Estimates for ideal, clean interfaces

ML-predicted r²SCAN+rVV10 predicts that Pmmn RuB₂(110) on top of I4mm BaSrTi₂O₆(100) [perovskite (110)] (remark: this method failed a lab check: work of separation) has an interface separation energy of 1.9 J/m².

ML-predicted r²SCAN+rVV10 predicts that Cmcm Nb₂B₃(010) on top of Fm3̄m NiSi₂(110) has an interface separation energy of 3.7 J/m².

ML-predicted r²SCAN+rVV10 predicts that Im-3m V(100) on C2/m Ga2O3(100) (remark: this method failed a lab check: work of separation) has an interface separation energy of 2.7 J/m².

ML-predicted r²SCAN+rVV10 predicts that P63/mmc Mg(0001) on R-3m KLaO2(0001) (remark: this method failed a lab check: work of separation) has an interface separation energy of 0.2 J/m².

ML-predicted r²SCAN+rVV10 gives P6322 Ni3N(10-11) on Fm-3m LaTe(100) an interface separation energy of 2.5 J/m².

ML-predicted r²SCAN+rVV10 gives Pbcn V2C(110) on F-43m BeS(100) (remark: this method failed a lab check: work of separation) an interface separation energy of 2.7 J/m².

ML-predicted r²SCAN+rVV10 gives Si-terminated A15-type Mo₃Si(110) covered by Li(110) (remark: this method has passed no lab check, and failed one on pairs that react) a work of interfacial separation per unit area of 2.2 J/m².

ML-predicted r²SCAN+rVV10 predicts that Fd3̄m Si(100) on top of P4/nmm LaCuOS(102) has an interface separation energy of 1.3 J/m².